ML-r²SCAN with HSE06 band edges predicts that the Ni$_{2}$B/GaN(0001) interface (remark: this method failed a lab check) has an electron barrier of 1.27 eV.
ML-r²SCAN with HSE06 band edges predicts that LuB2 on Ge(111) (remark: this method failed a lab check) has an electron barrier of 0.45 eV.